Machine-learning estimates, not calculations

| formula | functional | remark | work of separation [J/m²] |
|---|---|---|---|
| hexagonal Mg(10-10)/trigonal SiO2(10-10) junction | surrogate r²SCAN+rVV10 | this method failed a lab check: work of separation | 2.81 |
| F-43m InP(110) on R-3m RbHoSe2(10-14) | surrogate r²SCAN+rVV10 | - | 0.56 |
| tetragonal CdGeAs2(101)/cubic InP(110) junction | surrogate r²SCAN+rVV10 | - | 0.78 |
| β-Mn-type Mo3Al2C(100)/hexagonal LiPd(0001) junction | surrogate r²SCAN+rVV10 | - | 3.33 |
| Cmcm La3TaO7(001) on I-42d ZnGeAs2(100) | surrogate r²SCAN+rVV10 | - | 1.21 |
| L12 TmIn3(110)/antifluorite Rh2P(110) junction | surrogate r²SCAN+rVV10 | - | 2.75 |
| rhombohedral SrCeN2(10-14)/rhombohedral Sr3P2O8(01-12) junction | surrogate r²SCAN+rVV10 | - | 1.09 |
| tetragonal Nb5Te4(110)/A15 Nb3Au(100) junction | surrogate r²SCAN+rVV10 | - | 1.86 |
| B3 AlSb(110)/cubic PbSe(111) junction | surrogate r²SCAN+rVV10 | - | 0.36 |
| trigonal CaIr2P2(10-10)/tetragonal MnF2(110) junction | surrogate r²SCAN+rVV10 | - | 1.17 |
| Sc(0001) on top of Mo2N(101) (anti-anatase type) | surrogate r²SCAN+rVV10 | this method has passed no lab check, and failed one on pairs that react | 4.45 |
| B2 NdHg(111)/4H SiC(0001)B junction | surrogate r²SCAN+rVV10 | this method failed a lab check: work of separation | 3.54 |
| rhombohedral Ti5Al2C3(0001)/hexagonal Zr(0001) junction | surrogate r²SCAN+rVV10 | - | 3.73 |
| monoclinic Ni3Sn4(001)/CdI2-type PdTe2(0001) junction | surrogate r²SCAN+rVV10 | - | 1.22 |
| P-6m2 LiPd(10-11) on Fm-3m LaTe(100) | surrogate r²SCAN+rVV10 | - | 1.67 |
| P63/mmc Re(10-10) on Pnma PtGe(011) | surrogate r²SCAN+rVV10 | - | 3.15 |
| cubic CuI(110)/orthorhombic Cu2ZnSiS4(010) junction | surrogate r²SCAN+rVV10 | - | 0.46 |
| benitoite-type BaTiSi3O9(0001)/orthorhombic Ag2GeS3(010) junction | surrogate r²SCAN+rVV10 | - | 1.02 |
| face-centered cubic Rh(111)/orthorhombic perovskite NaMgF3(010) junction | surrogate r²SCAN+rVV10 | this method failed a lab check: work of separation | 0.65 |
| ReO3-type ScF3(100)/orthorhombic perovskite KNbO3(010) junction | surrogate r²SCAN+rVV10 | - | 1.52 |
| orthorhombic Hf3AlN(001)/tetragonal MgH2(110) junction | surrogate r²SCAN+rVV10 | this method failed a lab check: work of separation | 1.97 |
| F-43m ErAuSn(110) on Fd-3m Si(110) | surrogate r²SCAN+rVV10 | - | 2.31 |
| P213 PdGa(110) on I4/mmm Sr2ZnN2(110) | surrogate r²SCAN+rVV10 | this method failed a lab check: work of separation | 1.64 |
| body-centered cubic V(110)/cubic Cu3VS4(110) junction | surrogate r²SCAN+rVV10 | this method failed a lab check: work of separation | 3.26 |